Estimates, from a fitted model

Thanks — so Mo<sub>0.9</sub>Co<sub>0.1</sub> [Im-3m] has an ML-estimated lattice constant a of 5.052 Å, right?